# Learned estimates of DFT results for possibly hypothetical materials (not calculations)

compound; method; unrelaxed work of separation W_sep [J/m2]
monolayer SnSe on Re(10-10); ML-r2SCAN+rVV10; 3.33
monolayer phosphorene on NbC(100); ML-r2SCAN+rVV10; 0.92
monolayer ZrSe3 on NbS2; ML-r2SCAN+rVV10; 0.33
monolayer SnS2 on VSe2; ML-r2SCAN+rVV10; 0.24
Pb (111)/monolayer antimonene junction; ML-r2SCAN+rVV10; 0.42
monolayer MoSSe (S side down) on Cu3Au(111); ML-r2SCAN+rVV10; 0.85
Cu (110)/monolayer GeSe junction; ML-r2SCAN+rVV10; 1.83
NbSe2/monolayer WSe2 junction; ML-r2SCAN+rVV10; 0.32
monolayer GaTe on Mg(10-10); ML-r2SCAN+rVV10; 0.32
Ag (111)/monolayer GaTe junction; ML-r2SCAN+rVV10; 0.62
IrTe2/monolayer MoSSe (Se side down) junction; ML-r2SCAN+rVV10; 0.32
PtTe/monolayer WSSe (Se side down) junction; ML-r2SCAN+rVV10; 0.33
CoSi2 (110)/monolayer SnS2 junction; ML-r2SCAN+rVV10; 4.08
monolayer InSe on Mo(110); ML-r2SCAN+rVV10; 4.13
monolayer InSe on Ru(10-11); ML-r2SCAN+rVV10; 3.56
Os (10-10)/monolayer BiOI junction; ML-r2SCAN+rVV10; 0.83
Pd (111)/monolayer arsenene junction; ML-r2SCAN+rVV10; 2.00
Ti2CCl2/monolayer BiOBr junction; ML-r2SCAN+rVV10; 0.23
monolayer PdS2 on Co(0001); ML-r2SCAN+rVV10; 2.22
monolayer MoSi2N4 on Cd(10-10); ML-r2SCAN+rVV10; 0.32
Fe (100)/monolayer arsenene junction; ML-r2SCAN+rVV10; 2.80
Cr (110)/monolayer SnS2 junction; ML-r2SCAN+rVV10; 7.60
Tl (0001)/monolayer h-BN junction; ML-r2SCAN+rVV10; 0.28
TiN (110)/monolayer WS2 junction; ML-r2SCAN+rVV10; 1.10